A fitted model's guesses for materials that may not exist (not simulated directly):

Sc$_5$Co$_2$In in I4/mcm by ML-r²SCAN => fraction of daylight transmitted by a 10-nm-thick film 25.6 %
Y$_2$Ag$_2$In$_3$ in C2/m by ML-r²SCAN => stiffness coefficient c$_{12}$ 54 GPa
LaFe$_4$Ru in F$\bar{4}$3m, (110) surface plane by ML-r²SCAN => directionally averaged tensile surface stress 1.45 N/m
Cs$_3$NaW$_2$O$_8$ in P$\bar{3}$m1 by ML-HSE => estimated min. direct gap 6.67 eV